Neural-network predictions for real and hypothetical materials (not simulated directly)

Task: estimate the ML model of the study of adsorption in HSE06+D4 (starting from r2SCAN's structures) result for the (001) surface of Cs2ZnRu2 (space group Fmmm).
Answer: OH adsorption energy (HSE06+D4) -0.74 eV

Task: estimate the ML-RPBE result for the (01-15) surface of Cu4Hf7S16 (space group R-3m).
Answer: E_ads of CH3 (RPBE) 0.79 eV

Q: What does ML-BEEF-vdW, on RPBE's structures give for an AlCoIrGe(100) slab (space group P4/nmm)?
A: The ΔE_ads of Cl* (DFT, BEEF-vdW) is -1.13 eV.

Q: What does ML-r2SCAN give for a Na2ZrO3(001) slab (space group C2/m)?
A: The ΔE_ads(CO) at the r²SCAN level is -0.65 eV.